Approximate values from a learned model for real and hypothetical materials

We ran ML-r2SCAN+rVV10 and PBEsol on SrGdCuSe3 (Pnma) and found that its optical permittivity ε_opt is 8.
We ran ML-r2SCAN with HSE06 band edges on Ba on Ca's site in CaS (Fm-3m) (in the growth that favours it most) (remark: further charges may be stable) and found that its formation energy with the Fermi level at midgap is 0.9 eV.